Estimated by a model fitted to DFT

Fd-3m dititanium carbide (110)/Fm-3m iridium (110) interface; ML-predicted r2SCAN+rVV10; ideal work of separation: 5.75 J m⁻²
Im-3m potassium (111)/Pm-3n Nb3Te (111) interface; ML-predicted r2SCAN+rVV10; ideal work of separation: 0.82 J m⁻²
P63/mmc lutetium (0001)/R-3c nickel carbide (01-12) interface; ML-predicted r2SCAN+rVV10; ideal work of separation: 4.35 J m⁻²
P63/mmc titanium aluminum carbide 312 (0001)/P63/mmc potassium phosphide (10-10) interface; ML-predicted r2SCAN+rVV10 (remark: this method failed a lab check: work of separation); ideal work of separation: 0.61 J m⁻²
Pm-3m SrTl (100)/Fddd titanium disilicide (111) interface; ML-predicted r2SCAN+rVV10; ideal work of separation: 1.68 J m⁻²
C2/m cobalt monogermanide (110)/Pbcn ditungsten carbide (101) interface; ML-predicted r2SCAN+rVV10; ideal work of separation: 4.07 J m⁻²
P63/mmc vanadium aluminum carbide (0001)/Fd-3m magnesium scandium sulfide (110) interface; ML-predicted r2SCAN+rVV10 (remark: this method failed a lab check: work of separation); ideal work of separation: 2.01 J m⁻²
CoAl(110) on Ti-ended Ti3SiC2(0001) (312 MAX structure); ML-predicted r2SCAN+rVV10 (remark: this method has passed no lab check, and failed one on pairs that react); ideal work of separation: 4.67 J m⁻²
I41/amd dimolybdenum nitride (001)/Pnma platinum silicide (100) interface; ML-predicted r2SCAN+rVV10; ideal work of separation: 3.15 J m⁻²
strontium oxide (001)/niobium (110) interface; ML-predicted r2SCAN+rVV10 (remark: this method failed a lab check: a work of adhesion's change between two substrates); ideal work of separation: 1.29 J m⁻²
I-42d CaGeN2 (110)/P21/m hafnium triselenide (001) interface; ML-predicted r2SCAN+rVV10; ideal work of separation: 0.38 J m⁻²
Pnma titanium monosilicide (001)/Imma BaAg2 (011) interface; ML-predicted r2SCAN+rVV10; ideal work of separation: 1.43 J m⁻²
Ir(111) on NbC(110) (rock salt structure); ML-predicted r2SCAN+rVV10 (remark: this method has passed no lab check, and failed one on pairs that react); ideal work of separation: 4.89 J m⁻²
F-43m AlSb(110) on Fm-3m KI(110); ML-predicted r2SCAN+rVV10; ideal work of separation: 0.23 J m⁻²
R-3m NaInS2 (10-14)/P-4m2 AlInP2 (100) [zincblende (110)] interface; ML-predicted r2SCAN+rVV10; ideal work of separation: 0.81 J m⁻²
Pm-3n Nb3Au (100)/Fm-3m rubidium hexachlorostannate (100) interface; ML-predicted r2SCAN+rVV10 (remark: this method failed a lab check: work of separation); ideal work of separation: 0.61 J m⁻²
Im-3m tungsten (110)/P21/c Pd7Se2 (10-1) interface; ML-predicted r2SCAN+rVV10; ideal work of separation: 4.32 J m⁻²
R-3c nickel carbide (01-12)/P-31c Ti3O (10-10) interface; ML-predicted r2SCAN+rVV10; ideal work of separation: 5 J m⁻²
Cmc21 bismuth metasilicate (100)/P-31m strontium metaantimonate (10-12) interface; ML-predicted r2SCAN+rVV10; ideal work of separation: 1.81 J m⁻²
Cmcm hafnium disilicide (021)/Fd-3m SrPd2 (110) interface; ML-predicted r2SCAN+rVV10; ideal work of separation: 3.08 J m⁻²
Fm-3m tantalum nitride (100)/Imma BaAg2 (112) interface; ML-predicted r2SCAN+rVV10; ideal work of separation: 1.1 J m⁻²
Fm-3m gold (110)/R-3c calcium carbonate (10-14) interface; ML-predicted r2SCAN+rVV10 (remark: this method failed a lab check: work of separation); ideal work of separation: 0.6 J m⁻²
F-43m NiMnSb (111)/P63/mmc holmium (0001) interface; ML-predicted r2SCAN+rVV10; ideal work of separation: 2.85 J m⁻²
P63/mmc tungsten diboride (0001)/P63/mmc Ta2GaC (0001) interface; ML-predicted r2SCAN+rVV10; ideal work of separation: 6.68 J m⁻²
I4/mmm Y2BiO2 (001)/R-3m molybdenum diboride (10-14) interface; ML-predicted r2SCAN+rVV10; ideal work of separation: 2.52 J m⁻²
P63/mmc erbium (10-10)/P4/nmm calcium hydride bromide (001) interface; ML-predicted r2SCAN+rVV10 (remark: this method failed a lab check: work of separation); ideal work of separation: 0.41 J m⁻²
R-3m arsenic (0001)/Fm-3m zirconia (111) interface; ML-predicted r2SCAN+rVV10 (remark: this method failed a lab check: work of separation); ideal work of separation: 0.49 J m⁻²
P63/mcm Zr5Si3(10-10) on I-42d MgSiAs2(110); ML-predicted r2SCAN+rVV10 (remark: this method failed a lab check: work of separation); ideal work of separation: 2.53 J m⁻²
Fd-3m MgCu2 (100)/Im-3m chromium (110) interface; ML-predicted r2SCAN+rVV10; ideal work of separation: 3.23 J m⁻²
P4/mmm CoPt (101)/F-43m indium antimonide (111)A interface; ML-predicted r2SCAN+rVV10 (remark: this method failed a lab check: work of separation); ideal work of separation: 2.18 J m⁻²
P4/mmm iron platinum (101)/Fm-3m rubidium fluoride (100) interface; ML-predicted r2SCAN+rVV10 (remark: this method failed a lab check: work of separation); ideal work of separation: 0.39 J m⁻²
P63/mmc vanadium phosphide (10-10)/Pm-3m NbRh3 (100) interface; ML-predicted r2SCAN+rVV10; ideal work of separation: 4.01 J m⁻²